Compound  Method  Electron injection barrier [eV]
W(110)/NaCl(110) stack  ML-r²SCAN+rVV10 with HSE06 band edges  2.11
TiAl(101)/KCl(001) stack  ML-r²SCAN+rVV10 with HSE06 band edges  1.90